Properties predicted by machine learning for materials that may not exist.

Calculations on rhombohedral lutetium borate (LuBO3) [#167] with ML-r2SCANh yield a low-frequency dielectric constant of 10.8.
With ML-PBE0, we obtain for trigonal barium lutetium tantalate (Ba2LuTaO6) [#164] a low-frequency dielectric constant of 37.3.
Calculations on Mg2CoGe2O7 [P1] with ML-r2SCAN+U, with HSE06's ε∞ yield a low-frequency dielectric constant of 7.1.
With ML-r2SCAN and r2SCAN+rVV10, we obtain for PbTeS3 [Pna21] a low-frequency dielectric constant of 29.3.
With ML-r2SCAN meta-GGA, we obtain for Ag2Ga2TeSe3 [C2] a low-frequency dielectric constant of 11.1.
Calculations on orthorhombic calcium tin oxide (CaSnO3) [#29] with ML-r2SCAN meta-GGA yield a low-frequency dielectric constant of 14.1.
Calculations on Li3CeNp2Se6 [C2/m] with ML-r2SCAN meta-GGA yield a low-frequency dielectric constant of 21.6.
Calculations on cubic magnesium zirconate (MgZrO3) [#195] with ML-PBE0 yield a low-frequency dielectric constant of 15.8.
With ML-r2SCAN meta-GGA, we obtain for triclinic Bi3Sb3Te8O4 [#2] a low-frequency dielectric constant of 70.
With ML-r2SCAN+U and HSE06, we obtain for monoclinic SrTi2O2(AsO4)2 [#14] a low-frequency dielectric constant of 15.4.
With ML-r2SCAN meta-GGA, we obtain for LiAlMo2O8 [P-1] a low-frequency dielectric constant of 9.0.
With ML-r2SCAN and r2SCAN+rVV10, we obtain for tetragonal Ag2ZnSiSe4 [#121] a low-frequency dielectric constant of 9.8.
With ML-r2SCAN and r2SCAN+rVV10, we obtain for Sr3In2O5Cl2 [Cmc21] a low-frequency dielectric constant of 13.4.
With ML-r2SCAN meta-GGA, we obtain for tetragonal Rb2CuH4 [#136] a low-frequency dielectric constant of 6.04.
With ML-r2SCAN meta-GGA, we obtain for orthorhombic Ca26CuF54 [#71] a low-frequency dielectric constant of 8.1.
With ML-r2SCAN meta-GGA, we obtain for LaAgSSe [P4/nmm] a low-frequency dielectric constant of 21.1.
With ML-HSE06 hybrid DFT, we obtain for orthorhombic K2Li(SCN)3 [#33] a low-frequency dielectric constant of 5.80.
With ML-r2SCAN and r2SCAN+rVV10, we obtain for monoclinic Ac2Ag7SbMo3Se17 [#4] a low-frequency dielectric constant of 12.3.
With ML-HSE06 hybrid DFT, we obtain for orthorhombic gadolinium borate (GdBO3) [#34] a low-frequency dielectric constant of 12.2.
With ML-HSE06 hybrid DFT, we obtain for BaN3H [P1] a low-frequency dielectric constant of 9.0.
With ML-r2SCAN meta-GGA, we obtain for cubic ordered Rb0.875Na0.125Si [#205] a low-frequency dielectric constant of 9.6.
With ML-r2SCANh, we obtain for triclinic Cs4Gd5Be3CuTe13 [#1] a low-frequency dielectric constant of 11.8.
Calculations on rhombohedral Cd2Pd3O8 [#166] with ML-r2SCAN meta-GGA yield a low-frequency dielectric constant of 11.3.
With ML-r2SCAN meta-GGA, we obtain for RaGeTe2 [C2/m] a low-frequency dielectric constant of 26.8.
Calculations on monoclinic ThVO4Br [#12] with ML-r2SCAN meta-GGA yield a low-frequency dielectric constant of 14.6.
With ML-r2SCANh, we obtain for BeTiP2 [I-42d] a low-frequency dielectric constant of 14.0.
Calculations on Li3Zn2CuBi3O12 [Pna21] with ML-r2SCAN and HSE06 yield a low-frequency dielectric constant of 13.0.
Calculations on monoclinic SrZr3TiSO8 [#11] with ML-r2SCAN meta-GGA yield a low-frequency dielectric constant of 20.0.
Calculations on triclinic CuH10As4O16 [#2] with ML-r2SCAN+U and HSE06 yield a low-frequency dielectric constant of 5.81.
With ML-r2SCAN and r2SCAN+rVV10, we obtain for InAl2Sb3 [P-4m2] a low-frequency dielectric constant of 12.7.
Calculations on monoclinic Mn7CrO16 [#10] with ML-r2SCAN+U and HSE06 yield a low-frequency dielectric constant of 15.5.
Calculations on CuP2O6 [C2/m] with ML-r2SCAN and HSE06 yield a low-frequency dielectric constant of 5.99.